We used a machine-learned model to estimate what the named method would give for every value below; these are not calculations or measurements. Some random noise has been added.

System: Ge (Fd-3m) containing the Pd_Ge substitutional defect and the H interstitial as nearest neighbours (remark: all defects neutral); functional: ML-HSE06; pair binding energy: 1.9 eV.
For In(101) in contact with sinoite-type Si2N2O(010) across an interface containing H at a dose of 1.4e15 cm^-2 (remark: this method failed its lab check), ML-r2SCAN+rVV10 gives the impurity-modified work of separation as 0.38 J/m2.
Within ML-HSE06, the defect-pair binding energy (all species neutral, positive for attraction) for substitutional C on the Ge site directly beside one S atom in an interstitial position in SiGe (F-43m) comes to 1.12 eV.
For the Pb(111)/rutile-type MgF2(110) stack with 13.3 C atoms per square nanometre between the layers (remark: this method failed a lab check: a work of adhesion's change between two substrates), the work of adhesion (energy per area to part the interface into relaxed surfaces, leaving the impurity where the energy is lower) expected from ML-r2SCAN+rVV10 is about 0.40 J/m2.
Note on a defect pair in HfZrO4 with a single Be atom replacing Hf next to one As atom in place of a host O atom: pair stabilization energy (energy saved by combining two neutral defects into a neutral complex) with ML-HSE06 is about 3.88 eV.
For the defect binding energy (pair and separate parts all uncharged, positive means bound) of crystalline InGaZnO4, with Ga and Zn ordered in rows containing the Nb_i defect and Ta substituting for Zn as nearest neighbours, ML-HSE06 yields -0.6 eV.
Density functional theory with ML-HSE06 puts the attachment energy (one extra neutral interstitial joining a neutral cluster, positive if bound) for an interstitial W atom trapped by a complex of one vacancy and one S on adjoining lattice sites in silicon at 2.14 eV.
The table lists the ML-HSE06 neutral-pair binding energy (positive when the pair is more stable than its separate neutral parts) for Sb occupying one O site and substitutional Te on the O site in adjacent positions in the quartz-type GeO2 lattice as 0.5 eV.
Within ML-HSE06, the neutral-state binding energy for an extra Ru atom between lattice sites as a nearest neighbour of an interstitial Ru atom in Ge comes to about 1.2 eV.
We consider the Sb4V complex in Ge after capturing interstitial Cl (remark: all defects neutral), for which the ML-HSE06 interstitial trapping energy is about 0.9 eV.
The ML-HSE06 prediction for the interstitial trapping energy (energy before capture minus energy after, neutral charge states throughout) of the complex formed when a single Mn interstitial joins the dopant-decorated vacancy Be3V in Si (Fd-3m) is 2.3 eV.
System: one Hf atom in an interstitial position paired with interstitial Mn at nearest-neighbour distance in germanium (remark: all defects neutral); functional: ML-HSE06; binding energy: 1.8 eV.
In the ML-r2SCAN description of the Mg_Si substitutional defect at the interface that Si(001) forms with Pt2Ge (Fe2P type) (remark: an idealized interface), the interfacial segregation energy is -3.8 eV.
